Values estimated by a neural network for materials that may not exist (not simulated directly).

Crystal	Symmetry	System	Functional	Remark	Result
amorphous Ga26Ti11.7O62.3	-	-	ML-r2SCAN+rVV10	a learned potential made the glass	density 4.73 g cm⁻³
Ti2In2S(221) surface	F-43m, no. 216	-	ML-r²SCAN	-	surface energy 0.74 J m-2
CsLiSn2Br3Cl3	P42/m	-	ML-r2SCAN+rVV10	-	static dielectric constant κ 15.7
Ta2O5(100)–Rh(001) interface	-	-	ML-r2SCAN+rVV10 with HSE06 band edges	-	electron Schottky barrier 1.36 eV
Ti3Al(0001)/MgO(100) contact	-	-	ML-r2SCAN+rVV10 with HSE06 band edges	this method failed a lab check	electron Schottky barrier 2.22 eV
interface of InGaP (In fraction 0.125) with AlAsP (P fraction 0.875), (001) orientation, at the in-plane lattice constant of GaAs	-	-	ML-HSE06 + spin-orbit coupling	this method failed a lab check	CBM of AlAs0.125P0.875 relative to In0.125Ga0.875P -0.41 eV
SrLu3AlSiO9	P21/c	-	ML-r²SCAN	-	directionally averaged lattice thermal conductivity κl at room temperature for a monoisotopic composition (Peierls–Boltzmann equation, r2SCAN) 1.77 W/m-K
PrMg2(111) on top of K3OI(100)	-	-	ML-r2SCAN+rVV10	this method failed a lab check	work of separation 1.41 J m-2
Y2Cu3Pt8Au3S24	I-4m2	-	ML-r2SCAN+U	-	Drude plasma frequency 0.92 eV
interface between TiCu and Si(100), with Pt segregation	-	-	ML-r²SCAN	-	specific interfacial energy -0.58 J m-2
Nb	P6_3/mmc, no. 194	Sb at infinite dilution	ML-r²SCAN	-	ΔH_sol (elemental solute reference) -1.08 eV
CsSb2F7	C2/c	-	ML-r²SCAN	-	effective mass of a hole (m*h) 5.2 m0
interface of InGaAs (In fraction 0.875) with In0.1875Al0.8125As0.375Sb0.625, (110) orientation, at the in-plane lattice constant of GaSb	-	-	ML-HSE06 + spin-orbit coupling	this method failed a lab check	CBM of In0.1875Al0.8125As0.375Sb0.625 relative to In0.875Ga0.125As 1.38 eV
Ca3BN3	P4/mmm	Sc on Ca's site	ML-HSE06	further charges may be stable	donor level (+1/0) above Ev 1.28 eV
hydrogen in tantalum at 600 K	-	-	ML-r²SCAN	-	free energy of solute segregation to grain boundaries -0.61 eV
MgIn2O4	Cmcm	Cl on O's site, in the growth that favours it most	ML-r2SCAN with HSE06 band edges	further charges may be stable	formation energy ΔEf with the Fermi level at the center of the bandgap 0.51 eV
interface of In0.5Al0.5As0.375Sb0.625 with AlAsSb (Sb fraction 0.8125), (001) orientation, at the in-plane lattice constant of InAs	-	-	ML-HSE06 + spin-orbit coupling	this method failed a lab check	VBM of In0.5Al0.5As0.375Sb0.625 relative to AlAs0.1875Sb0.8125 0.17 eV
CuAlO2(01−12)–Pt(001) interface	-	-	ML-r2SCAN+rVV10 with HSE06 band edges	-	electron Schottky barrier 2.23 eV
La2Ag6Al3	Cmmm, no. 65	-	ML-r²SCAN	-	bulk modulus 81 GPa
HfC2N2	R-3m, no. 166	-	ML-r2SCAN+rVV10	-	effective mass of a hole (m*h) 0.88 m0
CuBSe2	I-42d, no. 122	substitutional Co on the Cu site	ML-HSE06	further charges may be stable	donor level (+1/0) above Ev 0.75 eV
amorphous Si28.7La11.2O31.9N28.2	-	-	ML-r2SCAN with HSE06's shift	a learned potential made the glass; this method failed a lab check	predicted Tauc gap 4.56 eV
TiSi on InAs(001)	-	-	ML-r²SCAN	-	specific interfacial energy 0.75 J m-2
V2C(111)/BeS(100) contact, coincidence cell 2	-	-	ML-r2SCAN+rVV10 with HSE06 band edges	this method failed a lab check	electron Schottky barrier 1.52 eV